## rhombohedral ZnBe4PoTe4 (R3m), 300 K
ML-r2SCAN results
isotopically pure κ_ph: 32.3 W/mK

## Ba15MgSn8O32 (Cm), temperature: 300
ML-r2SCAN results
mean κ_lat at 300 K with no phonon–isotope scattering (r2SCAN phonon BTE): 2.42 W/mK

## monoclinic Dy(IO3)3 (P2_1/c), 300 K
ML-r2SCAN results
isotopically pure κ_ph: 1.43 W/mK

## hexagonal Sr3BiN (P6_3/mmc), temperature: 300
ML-r2SCAN+rVV10 results
mean κ_lat at 300 K with no phonon–isotope scattering (r2SCAN phonon BTE): 2.52 W/mK

## rhombohedral Cd4Te3S (R3m)
ML-r2SCAN+rVV10 results
mean κ_lat at 300 K with no phonon–isotope scattering (r2SCAN phonon BTE): 2.95 W/mK

## cubic Ti2OsIr2Ge2 (F-43m), 300 K
ML-r2SCAN results
isotopically pure κ_ph: 14.8 W/mK

## triclinic Y2ZnMnO6 (P1), 300 K
ML-r2SCAN+U results
isotopically pure κ_ph: 4.8 W/mK

## orthorhombic SrLu2O4 (Cmcm), 300 K
ML-r2SCAN results
isotopically pure κ_ph: 9.0 W/mK

## trigonal SiGaP (P3m1), 300 K
ML-r2SCAN results
isotopically pure κ_ph: 69 W/mK

## N4As3P (P-4m2), temperature: 300
ML-r2SCAN results
mean κ_lat at 300 K with no phonon–isotope scattering (r2SCAN phonon BTE): 41 W/mK

## NaTlCa2Br6 (R3)
ML-r2SCAN+rVV10 results
mean κ_lat at 300 K with no phonon–isotope scattering (r2SCAN phonon BTE): 0.54 W/mK

## Ca3SrS4 (P-43m)
ML-r2SCAN results
mean κ_lat at 300 K with no phonon–isotope scattering (r2SCAN phonon BTE): 7.6 W/mK

## monoclinic CuTi2O2(SbO4)2 (P2_1/c), 300 K
ML-r2SCAN+U results
isotopically pure κ_ph: 5.6 W/mK

## orthorhombic LiTeON (Pca2_1), 300 K
ML-r2SCAN results
isotopically pure κ_ph: 3.7 W/mK

## monoclinic Sr4Ta2InPO12 (P2_1/c)
ML-r2SCAN+D4 results
mean κ_lat at 300 K with no phonon–isotope scattering (r2SCAN phonon BTE): 1.88 W/mK

## Mg2Ge8Se5S5 (Cc), temperature: 300
ML-r2SCAN+rVV10 results
mean κ_lat at 300 K with no phonon–isotope scattering (r2SCAN phonon BTE): 1.94 W/mK

## monoclinic Ca2InPO6 (P2_1/c)
ML-r2SCAN results
mean κ_lat at 300 K with no phonon–isotope scattering (r2SCAN phonon BTE): 4.4 W/mK

## tetragonal SrMgGe (P4/nmm), 300 K
ML-r2SCAN results
isotopically pure κ_ph: 4.5 W/mK

## triclinic C4H7O2N (P-1)
ML-r2SCAN results
mean κ_lat at 300 K with no phonon–isotope scattering (r2SCAN phonon BTE): 2.17 W/mK

## orthorhombic Sr2MoO4 (Immm), 300 K
ML-r2SCAN+U results
isotopically pure κ_ph: 5.8 W/mK

## Ni2MgSeO6 (P21/c), at 300 K
ML-r2SCAN results
isotopically pure κ_ph: 7.6 W/mK

## Cs2SeCl6 (Fm-3m), at 300 K
ML-r2SCAN+rVV10 results
isotopically pure κ_ph: 0.86 W/mK

## orthorhombic CaGa2Ag2Se5 (Pmn2_1), 300 K
ML-r2SCAN+rVV10 results
isotopically pure κ_ph: 0.51 W/mK

## monoclinic RbZnAg3F6 (C2/c), 300 K
ML-r2SCAN results
isotopically pure κ_ph: 0.83 W/mK

## orthorhombic Li6MgBr8 (P222_1), 300 K
ML-r2SCAN results
isotopically pure κ_ph: 0.91 W/mK

## BaEr2Te4 (Pnma), temperature: 300
ML-r2SCAN+rVV10 results
mean κ_lat at 300 K with no phonon–isotope scattering (r2SCAN phonon BTE): 1.80 W/mK

## monoclinic Tl2TiTa2WO11 (C2/c), 300 K
ML-r2SCAN results
isotopically pure κ_ph: 1.54 W/mK

## triclinic BaCaZn2W2O9 (P-1), 300 K
ML-r2SCAN results
isotopically pure κ_ph: 2.24 W/mK

## rhombohedral Bi2GdInO6 (R3), 300 K
ML-r2SCAN+U results
isotopically pure κ_ph: 2.59 W/mK

## orthorhombic ZnB4O7 (Cmcm)
ML-r2SCAN results
mean κ_lat at 300 K with no phonon–isotope scattering (r2SCAN phonon BTE): 25.0 W/mK

## cubic ReSeS (F-43m), temperature: 300
ML-r2SCAN+rVV10 results
mean κ_lat at 300 K with no phonon–isotope scattering (r2SCAN phonon BTE): 18.9 W/mK

## monoclinic Bi2SrB4O10 (P2_1/c), 300 K
ML-r2SCAN results
isotopically pure κ_ph: 2.40 W/mK